I4/mcm Fe2B(211) on R-3c GaF3(10-14)
functional: ML-r2SCAN+rVV10
remark: this method failed a lab check
W_sep: 1.45 J m-2

triclinic K₇LiHf₂₂Te₃₆Se₁₂ (P1)
functional: ML-r2SCAN+rVV10
ΔEf: -1.17 eV atom⁻¹

triclinic Zn₄SiSe₃S₃ (P1)
functional: ML-r2SCAN+rVV10
valence-band hole effective mass: 0.87 m_0

trigonal TaMn₁₀Te₆As₃P (P3)
functional: ML-r2SCAN meta-GGA
ΔEf: -0.48 eV atom⁻¹

Cd(0001) in contact with Sn-ended Ti₂SnC(0001) (211 MAX type)
functional: ML-r2SCAN+rVV10
remark: this method failed a lab check
W_sep: 1.20 J m-2

Li3V6As10 (P21/m), (301) surface
functional: ML-r2SCAN meta-GGA
work function φ: 4.47 eV

SrHgPb (P63mc)
functional: ML-HSE06 hybrid DFT
predicted band gap: 0.00 eV

Heusler Co₂FeSi(110) on trigonal CaZn₂P₂(0001)
functional: ML-r2SCAN+rVV10 with HSE06 band edges
remark: this method failed a lab check
φBn: 0.72 eV

Na3Sc3(TeO6)(AsO4)2 (P321)
functional: ML-DFT (PBEsol)
predicted band gap: 3.40 eV

hexagonal CoAl₆Ge₂ (P6̄2m)
functional: ML-r2SCAN+rVV10, from the Fermi surface
mean plasma energy ħω_p: 5.05 eV

interface between Sc₃Si₅ and ZnO(0001)
functional: ML-r2SCAN with HSE06 band edges
remark: this method failed a lab check
φBn: -0.60 eV

SrMnSn (P4/nmm)
functional: ML-HSE06 hybrid DFT
predicted band gap: 0.28 eV

amorphous Si₀.₇₃Y₀.₂₂Ta₀.₀₅O₁.₁₆₆N₀.₅
functional: ML-r2SCAN meta-GGA
remark: a learned potential made the glass
predicted gap with tail states: 3.29 eV

monolayer MoTe2 on HfTe2
functional: ML-r2SCAN+rVV10 with HSE06 band edges
remark: this method failed a lab check
φBn: 1.10 eV

tetragonal CaTa₂Ir₂ (I4/mmm)
functional: ML-r2SCAN meta-GGA
predicted band gap: 0.00 eV

monoclinic Co₂InBO₆ (C2/m)
functional: ML-r2SCAN+U
predicted band gap: 2.40 eV

KAl3Ge (P4/nmm), (101) surface
functional: ML-r2SCAN meta-GGA
work function φ: 2.85 eV

monoclinic magnesium selenate (C2/m)
functional: ML-r2SCAN0
electronic contribution to the dielectric constant: 2.51

monoclinic C₁₄H₈N₂Cl (P2₁/m)
functional: ML-r2SCAN+D4
shear modulus: 6.0 GPa

orthorhombic YMnInTe₃ (101) (Pnma)
functional: ML-r2SCAN+rVV10
VBM depth below vacuum: 4.73 eV

amorphous Hf49La44Sb7 oxide
functional: ML-r2SCAN meta-GGA
remark: a learned potential made the glass
ε(0): 21.4

triclinic C₂₀H₂₃N₃O₇ (P1)
functional: ML-DD-r2SCANH with spin-orbit coupling
predicted band gap: 4.79 eV

Zn4Te3O (Pmmm)
functional: ML-r2SCAN meta-GGA
electronic contribution to the dielectric constant: 8.5

tetragonal Li₃Sc₂Sn₂ (P4̄m2)
functional: ML-r2SCAN meta-GGA
bulk modulus: 49.8 GPa

W₃Al/amorphous Al₂O₃ stack, with 7 interfacial O atoms per nm²
functional: ML-r2SCAN meta-GGA
remark: a learned potential made the glass
unrelaxed W_sep: 2.14 J m-2

InSe(0001) [P6₃/mmc] grown on PbFCl-type BaHCl(001)
functional: ML-r2SCAN+rVV10
remark: this method failed a lab check
W_sep: 0.21 J m-2

orthorhombic KSi₃As₃ (Pbam), Ni_Si
functional: ML-r2SCAN with HSE06 band edges
remark: further charges may be stable
acceptor level (0/-) above Ev: 0.73 eV

tetragonal HgBe₄Te₅ (I4̄)
functional: ML-r2SCAN meta-GGA
r2SCAN electronic dielectric constant: 7.78

orthorhombic WOTe₇Cl₅ (111) (Pcca), from the bulk band edges
functional: ML-r2SCAN meta-GGA
VBM depth below vacuum: 5.69 eV

crystalline AgV/amorphous ZrO₂ stack, with 7 interfacial O atoms per nm²
functional: ML-r2SCAN meta-GGA
remark: a learned potential made the glass
unrelaxed W_sep: 2.96 J m-2

LuSe (Fm-3m), (110) surface
functional: ML-r2SCAN+rVV10
work function φ: 2.88 eV

LiCu2Zn2 (Cmcm)
functional: ML-r2SCAN meta-GGA
shear modulus: 40.5 GPa